{"formula": "rhombohedral ordered Cs0.875Rb0.125YTl2F6", "sg": "R-3", "xc": "ML-r²SCAN+U", "Poisson's ratio": 0.324}
{"formula": "cubic AlCoV2", "sg": "F-43m", "xc": "ML-r2SCAN", "Poisson's ratio": 0.283}